formula & space group & case & method & remark & result \\
\hline
CoMn deposited on a-ZrO2 & - & - & ML-r²SCAN & a learned potential made the glass & unrelaxed work of separation 2.33 J/m² \\
SrLa2B10O19 & No. 5 & Sr_i migration, ion charge: 2, path: the easiest & ML-HSE06 on a learned potential's paths & - & migration barrier 2.28 eV \\
β-Ga2O3/β-AlIn0.25Ga0.75O3 heterojunction on β-Al0.5In0.25Ga1.25O3(−201) & - & - & an ML model of a dielectric-dependent hybrid + spin-orbit coupling & this method failed a lab check & hole barrier from the first layer into the second 0.07 eV \\
ZnO(0001) covered by Mg2La & - & - & ML-r²SCAN & - & interface energy -6.99 J/m² \\